Machine-learning estimates, not calculations

We ran ML-predicted HSE06 on a nearest-neighbor pair of Y at a Hf site and substitutional Be on the Hf sublattice in HfO2 [Pca21] and found that its association energy for Be_Hf(+1) + Y_Hf(-1) → Be_Hf–Y_Hf(0) is 1.12 eV.